Importantly, the ML-estimated atomic volume of C3H9Na2O8N2Te is 11.13 Å³ per atom.

Importantly, the ML-estimated atomic volume of Sm21Fe8Bi7C12 is 21.6 Å³ per atom.

Importantly, the ML-estimated atomic volume of cubic silver hexafluorophosphate (No. 206) is 13.29 Å³ per atom.

Importantly, the ML-estimated atomic volume of Ba2FeScO5 (barium iron scandium oxide) is 15.13 Å³ per atom.

Importantly, the ML-estimated atomic volume of Ag2O12Se4Zn3 is 14.27 Å³ per atom.

Importantly, the ML-estimated atomic volume of GeO5Sb3 is 16.38 Å³ per atom.

Importantly, the ML-estimated atomic volume of Co4GeIn6Mg2S16 is 20.8 Å³ per atom.

Importantly, the ML-estimated atomic volume of Cl2H2Hg2I4K2O is 29.8 Å³ per atom.

Importantly, the ML-estimated atomic volume of Al2GeO4 is 12.08 Å³ per atom.

Importantly, the ML-estimated atomic volume of NiBiGaTe4 (nickel bismuth gallium telluride) is 28.2 Å³ per atom.